ML estimates for possibly hypothetical materials:

Calculations on orthorhombic Ag4Rh3Zn (Immm) with ML-r2SCAN yield an elastic tensor component C66 of 68.1 GPa.

Calculations on tetragonal Y2Cu4Ga3Si (P-4m2) with ML-r2SCAN yield a −ε′/ε″ (633 nm) of 0.43.

Calculations on tetragonal NbRu6Ga (P4/mmm) with ML-r2SCAN yield an ε_2 at 633 nm of 36.9.

Calculations on orthorhombic MgMn3Zn2Au2 (Cmcm) with ML-r2SCAN yield a reflectance at 450 nm of 55.9 %.

With ML-r2SCAN, we obtain for trigonal CaRh2Si2 (P-3m1) a bandwidth of hyperbolic dispersion of 0.000 eV.

With ML-r2SCAN, we obtain for tetragonal Ca2PrPt2 (P4/mbm) a bandwidth of hyperbolic dispersion of 0.000 eV.

With ML-r2SCAN, we obtain for ScRuZn2 (I4/mmm) a max. plasma freq. of 5.44 eV.

Calculations on tetragonal LaTi2Ga9 (P4/mmm) with ML-r2SCAN yield an interband ε_2 at 0.5 eV of 89.

Calculations on Hf9Sc6Ni4Ge11 (P63/mcm) with ML-r2SCAN yield a luminous transmittance of a 10 nm thick film of 23.9 %.

With ML-HSE06, we obtain for rhombohedral LaSnTeS (R3m) an estimated fundamental gap including spin–orbit effects of 0.09 eV.

With ML-r2SCAN, we obtain for monoclinic barium molybdate (P2_1/m) a longitudinal speed of sound of 3.62 km/s.

With ML-r2SCAN with HSE06 band edges, we obtain for a H monovacancy in monoclinic C13H19NO4 (P2_1) (under the most favorable growth conditions for the defect) (remark: further charges may be stable) a defect formation energy at the valence band maximum (q = +1) of 0.16 eV.

With ML-r2SCAN+U, we obtain for RbU(BO3)2 (R-3) (at 300 K) a frequency ω at which the normalized cumulative κ_L reaches 50% of 58.3 1/cm.

With ML-r2SCAN+rVV10, we obtain for SrTa2Se4 (Pnma) a crystallographic density D_x of 8.04 g/cm^3.

With ML-r2SCAN, we obtain for Sn2MoO4 (Pbcn) a cohesive energy of 4.99 eV atom⁻¹.

With ML-r2SCAN+rVV10, we obtain for monoclinic Y6Ge3Bi5Se5 (C2/m) a solar-weighted absorptance of an optically thick sample of 56.1 %.

With ML-r2SCAN, we obtain for orthorhombic Er3TiZn7 (Pmmm) a v_F,rms of 3.50 ×10⁵ m/s.

With ML-r2SCAN, we obtain for LuSc3Ti3O12 (Pna21) a refr. index of 2.30.

With ML-r2SCAN, we obtain for rhombohedral FeCo2As3Pt15 (R-3m) an elastic tensor component C44 of 51.6 GPa.

With ML-r2SCAN, we obtain for orthorhombic PdNiSi3 (Cmmm) an elastic tensor component C66 of 79.0 GPa.

With ML-HSE06, we obtain for tetragonal Sr2InO3I (P4/nmm) an estimated E_g^dir of 3.39 eV.

With ML-r2SCAN, we obtain for triclinic Sr2Tl2IClO4 (P-1) a r2SCAN gap without SOC of 2.08 eV.

Calculations on orthorhombic thallium bromide with ML-r2SCAN+rVV10 yield a vibrational Helmholtz energy A_vib at 1000 K of -648 meV atom⁻¹.

With ML-r2SCAN with HSE06 band edges, we obtain for Eu at the O position in rhombohedral Ba3La4Ti5Mn3O24 (R3m) (under the most favorable growth conditions for the defect) (remark: further charges may be stable) a defect formation energy at the valence band maximum (q = -1) of 5.82 eV.